Properties predicted by machine learning for possibly hypothetical materials:

With ML-DFT-r2SCAN, we obtain for Cu2HfTe3 in P2 a static permittivity of 17.3. Calculations on NaNpBr₆ in C2/m with ML-DFT-HSE06 yield an estimated band gap of 1.66 eV. With ML-DFT-r2SCAN, we obtain for a (001)-oriented surface of Mg₄ZnSb₂O₉ in P2₁ a surface energy of 0.70 J/m². With ML-DFT-r2SCAN, we obtain for a (001)-oriented surface of Sc₂Cu₂P₃ in C2/m a surface energy of 0.84 J/m². With ML-r2SCAN+rVV10, we obtain for Li (110) deposited on ZrO₂ (100) (polar orthorhombic hafnia structure) (remark: this method failed a lab check) a work of separation of 1.57 J/m². Calculations on RaMo2S5 in P21/c with ML-r2SCAN+rVV10 yield a mean lattice thermal conductivity with one isotope of each element at 300 K by the Boltzmann equation in r2SCAN of 2.17 W/(m K). Calculations on ordered AlNb₀.₅Ta₀.₅Te₃ in P1̄ with ML-r2SCAN+rVV10 yield an estimated band gap of 0.00 eV. Calculations on amorphous 57.5Y₂O₃–22SiO₂–20.5TiO₂ (mol%) with ML-r2SCAN+rVV10 (remark: a learned potential made the glass) yield a Young's modulus of 111 GPa. With ML-DFT-HSE06, we obtain for Al₂ZnB₃₂C in P1̄ an estimated band gap of 1.49 eV. Calculations on a (021)-oriented surface of MnTi₂N₄ in Cmcm with ML-DFT-r2SCAN yield a work function of 5.38 eV. Calculations on LaAgTeS in R3̄m with ML-GW (G0W0 from r2SCAN) yield an estimated band gap of 2.55 eV. Calculations on the Te (101̄0)/Ba₂TiO₄ (101̄) heterointerface with ML-r2SCAN+rVV10 with HSE06 band edges yield a valence offset (film less substrate) of 2.45 eV. Calculations on the AlPO₄ (101̄0)/WSe₂ (0001) heterointerface with ML-r2SCAN+rVV10 with HSE06 band edges yield a valence offset (film less substrate) of -5.59 eV. With ML-DFT-r2SCAN, we obtain for Sr2La3TeN9 in Cmcm a resistivity at 300 K of 92 μΩ cm. With ML-DFT-r2SCAN, we obtain for a neutral Ge vacancy in Lu2Y2Ge3 in I213 (Ge-rich) a defect formation energy of 2.91 eV. Calculations on a (0001)-oriented surface of CsMnH₃ in R3̄m with ML-DFT-r2SCAN yield a surface energy of 0.16 J/m². With ML-DFT-r2SCAN, we obtain for largely disordered IrPb in contact with a-HfO₂ (remark: a learned potential made the glass) a unrelaxed work of separation of 0.55 J/m². Calculations on Tl₂MgF₄ in I4/mmm with ML-DFT-r2SCAN yield an energy of formation of -2.75 eV per atom. Calculations on amorphous Nb33Te34Se33 with ML-r2SCAN+rVV10 (remark: a learned potential made the glass) yield a formation energy of -0.57 eV/atom. Calculations on a-Si₀.₈₂Al₀.₁₂Ba₀.₀₆O₁.₁₂₃N₀.₅₀₅ with ML-r2SCAN with HSE06's shift (remark: a learned potential made the glass; this method failed a lab check) yield an estimated Tauc gap of 5.47 eV. Calculations on a Ta monovacancy (V_Ta) in LaNdTaNbO₈ in Pc with ML-r2SCAN with HSE06 band edges (remark: further charges may be stable; 4f levels left out) yield a transition level above valence band (0/-1) of 1.67 eV. With ML-r2SCAN+rVV10, we obtain for Sr₄GeS₅ in I4 a mean lattice thermal conductivity with one isotope of each element at 300 K by the Boltzmann equation in r2SCAN of 1.59 W/(m K). Calculations on a (100)-oriented surface of β-LiErO₂ (from the bulk band edges) with ML-DFT-HSE06 (remark: 4f levels left out) yield an ionization potential of 6.29 eV. With ML-r2SCAN+U, we obtain for Pd₂MnF₁₁ in C2/c an energy of formation of -1.75 eV per atom. Calculations on Ca₂SiO₄ in Fd3̄m with ML-r2SCAN+U yield a mean linear thermal expansion at 300 K of 8.8 ppm/K. Calculations on La₃Ta₉Si₁₆Rh₁₆ in P4mm with ML-DFT-r2SCAN yield a shear modulus of 95 GPa. Calculations on the silver–gallium anti-site defect pair in MgAg₅Ga in P4/mmm (charge: 0) with ML-DFT-r2SCAN yield an energy to exchange two nearby atoms of 0.08 eV. With ML-r2SCAN+rVV10 with HSE06 band edges, we obtain for monolayer PdS₂/NbN (100) (remark: this method failed a lab check) an electron barrier of 0.80 eV. Calculations on Rb2ReBr4F2 in C2/m with ML-r2SCAN+rVV10 yield an estimated band gap of 1.84 eV. With ML-r2SCAN+rVV10, we obtain for In₄SnP₂Se in I4̄2m a bulk modulus of 54 GPa. Calculations on amorphous 58.7B₂O₃–41.3CaO (mol%) with ML-r2SCAN+rVV10 (remark: a learned potential made the glass) yield a formation energy of -2.79 eV/atom. With ML-DFT-r2SCAN, we obtain for CaNp(PO₄)₂ in C2 a static permittivity of 12.5.